Neural-network predictions for known or invented materials (not simulated directly)

When hexagonal NH4MgBr3 (No. 173) is calculated with ML-r2SCAN+rVV10, the hole mass is 2.99 m_e.
When Cs6K3AlTe6As4 (P-1) is calculated with ML-r2SCAN+rVV10, the hole mass is 4.8 m_e.
When KAgH6F6 (R3) is calculated with ML-r2SCAN+rVV10, the hole mass is 17.1 m_e.
When triclinic C9H10N2S2 (No. 2) is calculated with ML-r2SCAN+rVV10, the hole mass is 5.8 m_e.
When triclinic PdWSeO7 (No. 1) is calculated with ML-r2SCAN, the hole mass is 5.6 m_e.
We ran ML-r2SCAN on cubic CaCo4Si2As2S14 (No. 216) and found that its hole mass is 4.3 m_e.
When monoclinic NiAu2AlO6 (No. 15) is calculated with ML-r2SCAN+U, the hole mass is 3.18 m_e.
We ran ML-r2SCAN+rVV10 on trigonal MgNbBr6 (No. 163) and found that its hole mass is 10.7 m_e.
We ran ML-r2SCAN on CaYSe2F (P4/nmm) and found that its hole mass is 1.07 m_e.
We ran ML-r2SCAN+rVV10 on C15H13VO3 (P-1) and found that its hole mass is 14.8 m_e.
When monoclinic SeBr6F2 (No. 14) is calculated with ML-r2SCAN+rVV10, the hole mass is 2.60 m_e.
We ran ML-r2SCAN+rVV10 on monoclinic LaAlTe3 (No. 5) and found that its hole mass is 0.62 m_e.
We ran ML-r2SCAN+rVV10 on triclinic C18H13CrF2N2O3 (No. 2) and found that its hole mass is 23.2 m_e.
We ran ML-r2SCAN on orthorhombic Pb2CaPd3O6 (No. 69) and found that its hole mass is 1.12 m_e.
We ran ML-r2SCAN on triclinic Sn(VO4)(OH) (No. 2) and found that its hole mass is 3.8 m_e.
When orthorhombic ZnInCrS4 (No. 74) is calculated with ML-r2SCAN+rVV10, the hole mass is 1.24 m_e.
We ran ML-r2SCAN+rVV10 on CsICl2 (R-3m) and found that its hole mass is 2.47 m_e.
When monoclinic Mg2PN3 (No. 9) is calculated with ML-r2SCAN, the hole mass is 1.44 m_e.
When Rb2AuH (Fm-3m) is calculated with ML-r2SCAN, the hole mass is 0.61 m_e.
When ZnF2·2H2O (C2/m) is calculated with ML-r2SCAN+rVV10, the hole mass is 2.44 m_e.
When orthorhombic Cs2Sr5Er6S15 (No. 62) is calculated with ML-r2SCAN+rVV10, without spin-orbit coupling, averaged at 300 K, over all directions, the mean hole mass is 1.31 mₑ.
When Pb3MnS5 (I4/mcm) is calculated with ML-r2SCAN+rVV10, the hole mass is 0.83 m_e.
When Ca2Ge (Pnma) is calculated with ML-r2SCAN, the hole mass is 0.43 m_e.
When monoclinic C24H18Cu2I2N4O3 (No. 5) is calculated with ML-r2SCAN+rVV10, the hole mass is 7.4 m_e.
When HgC2I2Cl6 (P2/m) is calculated with ML-r2SCAN+rVV10, the hole mass is 2.78 m_e.
We ran ML-r2SCAN on cubic cesium calcium bromide (CsCaBr3) (No. 221) and found that its hole mass is 2.04 m_e.
When monoclinic K2RuO4Cl2 (No. 12) is calculated with ML-r2SCAN+U+rVV10, the hole mass is 6.4 m_e.
When tetragonal KSi3 (No. 119) is calculated with ML-r2SCAN, the hole mass is 0.50 m_e.
We ran ML-r2SCAN on cubic Ac2La2Cu2Au2O9 (No. 216) and found that its hole mass is 1.49 m_e.
We ran ML-r2SCAN on Cd(NH3)2F2 (C2) and found that its hole mass is 2.12 m_e.
We ran ML-r2SCAN on K2Li(NH2)3 (P42/m) and found that its hole mass is 7.1 m_e.
We ran ML-r2SCAN on triclinic La20Li9O40 (No. 2) and found that its hole mass is 7.0 m_e.